Neural-network predictions for real and hypothetical materials (not first-principles results)

| compound | symmetry | system | theory | remark | result |
|---|---|---|---|---|---|
| Cu₂GeSe₃(010) deposited on WO₃(001) | - | - | ML-r2SCAN+rVV10 | this method failed a lab check | work of separation 0.53 J/m² |
| BaFe₃P₃O₁₂ | Imma, no. 74 | (110)-oriented surface, from the bulk band edges | ML-HSE | - | ionization potential 5.74 eV |
| TlOF (thallium(III) oxide fluoride) | P2₁/c, no. 14 | single F ↔ O site swap, charge: 0 | ML-r²SCAN | - | antisite pair formation energy (nearby sites) 0.91 eV |
| ML HfS₂/In(001) | - | - | ML-r2SCAN+rVV10 with HSE06 band edges | this method failed a lab check | electron injection barrier 0.27 eV |
| amorphous Si₃₁.₅Ti₅.₆O₄₀.₉N₂₂ | - | - | ML-r2SCAN+rVV10 | a learned potential made the glass | mass per unit volume 2.77 g/cm³ |
| Ni₂MgSb₂ | I4/mmm, no. 139 | (110)-oriented surface | an ML model of the study of adsorption in HSE06 (starting from r2SCAN's structures) | - | HSE06 adsorption energy of O 0.21 eV |
| Bi₂NiPr | P4/nmm, no. 129 | (001)-oriented surface | ML-r²SCAN | - | E_surf 0.65 J/m² |
| amorphous Sb79Al21 oxide | - | - | an ML model of a learned potential | - | density (d) 4.22 g/cm³ |
| C₁₄H₈N₂S₂ | P2₁/c, no. 14 | - | ML-r²SCAN | - | electron effective mass m* 4.1 m0 |
| VZn₃/AlGaN₂(101̄0) interface | - | - | ML-r²SCAN | - | interface energy per unit area 1.64 J/m² |
| (NH4)4P2O7 | C2/c | - | ML-r2SCAN+rVV10 | - | electron effective mass m* 0.54 m0 |
| Rh2Hg2B | Cmcm | - | ML-r²SCAN | - | predicted E_g 0.00 eV |
| SnOHBr | P2₁2₁2₁, no. 19 | - | ML-r²SCAN | without LO-TO splitting | top zone-centre optical mode 3469 cm^-1 |
| FeNi₃Se₄ | P4̄3m, no. 215 | (100)-oriented surface | ML-r²SCAN | - | work function 5.01 eV |
| ZnMnN₂O₇ | Cc, no. 9 | (311̄)-oriented surface | an ML model of the study of adsorption in HSE06+D4 (starting from r2SCAN's structures) | - | adsorption energy E_ads of CO calculated using HSE06 with the D4 dispersion correction -0.45 eV |
| amorphous Ti₂₁.₁Nb₈.₆Si₂.₂O₆₈.₁ | - | - | ML-r2SCAN+rVV10 | a learned potential made the glass | energy of formation -3.13 eV/atom |
| amorphous Al83Ni17 oxide | - | - | ML-r2SCAN+rVV10 | a learned potential made the glass | energy of formation -3.03 eV/atom |
| AuMgRbSe₂ | Cmme, no. 67 | - | ML-r2SCAN+rVV10 | without LO-TO splitting | top zone-centre optical mode 332 cm^-1 |
| InGaAs (In content 43.75%)–In₀.₅₆₂₅Ga₀.₄₃₇₅As₀.₀₆₂₅P₀.₉₃₇₅ heterointerface on a (001) InP substrate | - | - | ML-HSE06 with spin–orbit coupling | this method failed a lab check | VBO (In₀.₄₃₇₅Ga₀.₅₆₂₅As relative to In₀.₅₆₂₅Ga₀.₄₃₇₅As₀.₀₆₂₅P₀.₉₃₇₅) 0.26 eV |
| Rh₃Ru₂Cd₃Zn₂F₃₀ | P2₁/c, no. 14 | - | ML-r²SCAN | - | predicted E_g 0.31 eV |
| amorphous Ti₁₈.₄P₁₂.₈O₆₈.₈ | - | - | ML-r2SCAN+rVV10 | a learned potential made the glass | elastic modulus 77 GPa |
| YbO₂H₂Br | Pnma, no. 62 | - | ML-HSE | - | electronic part of the relative permittivity (ε_el) 3.52 |
| Pm-3m Pd3Sn(111) on I4/mmm Bi2O2Te(112) | - | - | ML-r2SCAN+rVV10 with HSE06 band edges | this method failed a lab check | electron injection barrier -0.33 eV |
| SnAu₄La | F4̄3m, no. 216 | - | ML-r²SCAN | - | plasma frequency 3.36 eV |
| SnHfS₄ | Pmn2₁, no. 31 | - | ML-r2SCAN+rVV10 | - | G-modulus 21.0 GPa |
| Hf₂Te(001)/BaSnO₃(110) interface | - | - | ML-r2SCAN+rVV10 with HSE06 band edges | this method failed a lab check | electron injection barrier -0.63 eV |
| crystalline SiN gate electrode on a-ZrO₂ | - | - | ML-r²SCAN | a learned potential made the glass; this method failed a lab check | effective work function of the metal on the dielectric 3.76 eV |
| InP–In₀.₂₅Al₀.₁₈₇₅Ga₀.₅₆₂₅As heterointerface on a (001) GaSb substrate | - | - | ML-HSE06 with spin–orbit coupling | this method failed a lab check | VBO (InP relative to In₀.₂₅Al₀.₁₈₇₅Ga₀.₅₆₂₅As) -0.40 eV |
| NiSc₂Sb₂ | P4/mmm, no. 123 | - | ML-r²SCAN | - | plasma frequency 2.67 eV |
| NbNaSiO₅ | P2₁/c, no. 14 | - | ML-r2SCAN, quasi-harmonic to first order | - | r2SCAN-calculated average linear thermal expansivity at T = 300 K 8.5 ppm/K |
| Al₃Ni₄Ge | R3̄m, no. 166 | - | ML-r²SCAN | - | formation enthalpy -0.52 eV/atom |
| amorphous Si₂₄W₉.₂Al₂.₆Ca₁.₁O₂₈.₄N₃₄.₇ | - | - | ML-r2SCAN+rVV10 | a learned potential made the glass | elastic modulus 145 GPa |